Output of a DFT surrogate for real and hypothetical materials (not first-principles results).

Y$_3$SbTe$_2$ [Immm] by ML-PBEsol + spin-orbit coupling -> electron-phonon resistivity at 300 K 25 μΩ cm
Ba$_2$Pd$_3$P$_3$ [P$\bar{3}$m1] by ML-r2SCAN -> electron-phonon resistivity at 300 K 39 μΩ cm
Pd$_4$Al [P4/nmm] by ML-PBEsol + spin-orbit coupling -> electron-phonon resistivity at 300 K 10 μΩ cm
Pr$_2$HfN$_3$ [P$\bar{3}$m1] by ML-r2SCAN -> electron-phonon resistivity at 300 K 28 μΩ cm
RbAlIn6Ga4 [C2221] by ML-r2SCAN -> electron-phonon resistivity at 300 K 50 μΩ cm
Mg$_2$ZrB$_3$Ru$_2$Rh$_3$ [I$\bar{4}$2m] by ML-PBEsol + spin-orbit coupling -> electron-phonon resistivity at 300 K 26 μΩ cm
Zr3TaC4 [Pm-3m] by ML-r2SCAN -> electron-phonon resistivity at 300 K 20 μΩ cm
Ca$_{20}$Ga$_{16}$Cu$_3$Au [P4$_2$/nnm] by ML-r2SCAN -> electron-phonon resistivity at 300 K 50 μΩ cm
TiCoGe [P4/nmm] by ML-r2SCAN -> electron-phonon resistivity at 300 K 54 μΩ cm
Sr$_3$Pd$_2$ [P6$_3$/mmc] by ML-PBEsol + spin-orbit coupling -> electron-phonon resistivity at 300 K 28 μΩ cm
LiTi4Nb2N4 [R-3] by ML-r2SCAN -> electron-phonon resistivity at 300 K 51 μΩ cm
MgCoSi [Pnma] by ML-r2SCAN -> electron-phonon resistivity at 300 K 27 μΩ cm
Sr$_2$Bi$_3$ [P4/mbm] by ML-r2SCAN -> electron-phonon resistivity at 300 K 90 μΩ cm
NiPdRh6 [R3m] by ML-PBEsol -> electron-phonon resistivity at 300 K 14 μΩ cm
La6MgZnSb2 [Cmcm] by ML-r2SCAN -> electron-phonon resistivity at 300 K 176 μΩ cm
GaAl$_3$B$_5$ [P$\bar{3}$m1] by ML-PBEsol -> electron-phonon resistivity at 300 K 6 μΩ cm